A fitted model's guesses (not first-principles results):

We ran an ML model of the study of adsorption in HSE06+D4 (starting from r²SCAN's structures) on the (2 0 1) facet of Li3Fe2O5 (P-1, triclinic) and found that its adsorption energy of H by HSE06+D4 is -1.6 eV.
When the (100) surface of SbO3 (Fd-3m) is calculated with ML-r2SCAN meta-GGA, the work function is 7.0 eV.
We ran ML-r2SCAN meta-GGA on Ba3Cu3Sc4O12 (I4/mcm, tetragonal) (remark: without LO-TO splitting) and found that its highest zone-center phonon frequency is 716 cm⁻¹.
When Ge8S77Y15 glass is calculated with ML-r²SCAN+rVV10 (remark: a learned potential made the glass), the formation energy is -0.6 eV/atom.